| compound | space group | system | functional | migration barrier [eV] |
|---|---|---|---|---|
| Zn<sub>2</sub>Ti<sub>7</sub>O<sub>16</sub> | R-3 | Zn vacancy migration, ion charge: 2, path: the easiest | ML-HSE06 on a learned potential's paths | 0.92 |
| NiHg<sub>3</sub>Te<sub>4</sub> | P-43m | Hg<sub>i</sub> diffusion, ion charge: 2, path: the easiest | ML-r2SCAN on a learned potential's paths | 0.37 |
| NiGeTeO<sub>6</sub> | P-31c | Te vacancy migration, ion charge: 2, path: the easiest | ML-HSE06 on a learned potential's paths | 2.69 |
| La<sub>3</sub>Si<sub>2</sub>O<sub>8</sub>Br | C2/c | Br<sub>i</sub> diffusion, ion charge: -1, path: the easiest | ML-r2SCAN on a learned potential's paths | 0.15 |
| GaAs<sub>3</sub>O<sub>9</sub> | C2/c | Ga<sub>i</sub> diffusion, ion charge: 2, path: the easiest | ML-HSE06 on a learned potential's paths | 1.14 |
| Sr<sub>2</sub>Si<sub>3</sub>Ge<sub>10</sub> | Ama2 | Sr vacancy migration, ion charge: 2, path: the easiest | ML-HSE06 on a learned potential's paths | 1.23 |
| BeSn<sub>7</sub>Mg<sub>8</sub> | Fm-3m | Mg vacancy migration, path: the easiest | ML-r2SCAN on a learned potential's paths | 0.45 |
| AlHfTa<sub>5</sub>O<sub>16</sub> | P2 | Hf vacancy migration, ion charge: 2, path: the easiest | ML-r2SCAN on a learned potential's paths | 3.30 |